Formula; Symmetry; Case; Theory; Remark; (+1/0) level relative to the valence band maximum [eV]
tetragonal zinc tin nitride; I-42d, No. 122; Al dopant on a Zn site; ML-HSE06; further charges may be stable; 1.11
monoclinic gallium(III) oxide; C2/m, No. 12; Fe dopant on a Ga site; ML-r²SCAN with HSE06 band edges; further charges may be stable; 1.23
tetragonal Mg4CdS5; I-4m2, No. 119; Al dopant on a Mg site; ML-DD-RSH-CAM; further charges may be stable; 4.64
cubic manganese(II) telluride; Fm-3m, No. 225; Eu dopant on a Mn site; ML-r²SCAN+rVV10 with HSE06 band edges; further charges may be stable; 0.33